Values estimated by a neural network for materials that may not exist (not first-principles results):

ML-DFT (r2SCAN) run on AlGa2Au6 in C2/m finished: longitudinal wave speed c_L = 3.2 km s⁻¹
ML-r²SCAN shifted to the HSE06 gap run on Fe4Y2Sr6S15 in C2 finished: η_max of an ideal 0.5 μm thick solar cell (direct transitions only) = 13 %
ML-DFT (r2SCAN) run on SnSc5Ge2 in I4/mcm finished: resistivity × MFP along the best axis = 29 ×10⁻¹⁶ Ω m²
ML-DFT (r2SCAN) run on ordered Sn0.5Si0.5O2 (110) surface in I41md finished: estimated E_g,surf = 2.2 eV
ML-DFT (r2SCAN) run on Mg7Hg7As16P16W2 in Cm finished: mean ε2 over 800–2500 nm (interband only, no Drude term) = 7
ML-hybrid DFT (HSE06) run on Al2CaBa2As4 in C2/m, Ba-site La (remark: further charges may be stable) finished: (0/+) level's depth below the conduction band minimum = 0.0 eV
ML-hybrid DFT (HSE06) run on Y2O2CN2 (10-10) surface in P-3m1, from the bulk band edges finished: E_vac − E_CBM = 1.3 eV
ML-DFT (r2SCAN) run on AlPd3V4 in P4/mmm finished: ε_2^inter(1.25 eV) = 33
ML-r²SCAN+rVV10 run on Ba2Y2Bi2S in I4/mmm finished: single-crystal elastic constant C13 = 17 GPa
ML-DFT (r2SCAN) run on Sn2Au9Ca3 in Immm finished: intensity reflection coefficient at 633 nm = 71 %
ML-r²SCAN with HSE06 band edges run on Y2O3 in Ia-3, interstitial Li, in the growth that favours it most (remark: further charges may be stable) finished: defect formation energy at the valence band maximum (q = +1) = -3.7 eV
ML-DFT (r2SCAN) run on Zn2Ni9Mn in P4/mmm finished: imaginary dielectric function ε_2(633 nm) = 24
ML-r²SCAN+rVV10 run on KRbSe in Ima2, at T = 300 K finished: percent 4-phonon contribution to τ⁻¹ of heat-carrying phonons = 17
ML-r²SCAN with HSE06 band edges run on In2SnO5 in Cmcm, Cl on O's site, in the growth that favours it most (remark: further charges may be stable) finished: defect formation energy at the valence band maximum (q = 0) = 1.2 eV
ML-DFT (r2SCAN) run on FeBiTeO6 in P-31c finished: energy of the next conduction band above the lowest one = 0.0 eV
ML-DFT (r2SCAN) run on FeBaN2 in Cmce finished: first moment of the normalized phonon density of states = 310 cm-1